Values estimated by a neural network (not first-principles results):

According to ML-r2SCAN meta-GGA, amorphous Si0.79Ta0.13Ti0.08O1.528N0.358 (remark: a learned potential made the glass) has an estimated bandgap energy with band tails included of 2.36 eV.
According to ML-r2SCAN meta-GGA, amorphous Sc62Si38 oxynitride with 5% N (remark: a learned potential made the glass) has an estimated bandgap energy with band tails included of 3.78 eV.
At the ML-HSE06 hybrid DFT level, amorphous Si26Te13Se61 (remark: a learned potential made the glass) shows an estimated bandgap without tail states of 2.44 eV.
At the ML-r2SCAN+D3 level, amorphous Ge56As21Te5Se18 (remark: a learned potential made the glass) shows an estimated bandgap without tail states of 1.22 eV.
At the ML-HSE06 hybrid DFT level, amorphous Ga4Sb5Te29Se62 (remark: a learned potential made the glass) shows an estimated bandgap without tail states of 1.45 eV.
According to ML-HSE06 hybrid DFT, amorphous (Sc2O3)0.314(SiO2)0.54(La2O3)0.146 (remark: a learned potential made the glass) has an estimated bandgap energy with band tails included of 5.58 eV.
At the ML-r2SCAN meta-GGA level, amorphous La55Sb26Sc19 oxide (remark: a learned potential made the glass) shows an estimated bandgap energy with band tails included of 3.65 eV.
According to ML-r2SCAN meta-GGA, amorphous (La2O3)0.387(Al2O3)0.243(Ta2O5)0.171(SiO2)0.198 (remark: a learned potential made the glass) has an estimated bandgap energy with band tails included of 4.25 eV.
According to ML-r2SCAN+D3, amorphous Ge7As10S83 (remark: a learned potential made the glass) has an estimated bandgap without tail states of 2.37 eV.
At the ML-r2SCAN meta-GGA level, amorphous Sb66La27Ta7 oxide (remark: a learned potential made the glass) shows an estimated bandgap energy with band tails included of 2.97 eV.
According to ML-HSE06 hybrid DFT, amorphous (SiO2)0.489(SrO)0.424(Y2O3)0.087 (remark: a learned potential made the glass) has an estimated bandgap energy with band tails included of 5.34 eV.
At the ML-r2SCAN+D3 level, amorphous Ge13Si11Te76 (remark: a learned potential made the glass) shows an estimated bandgap without tail states of 1.02 eV.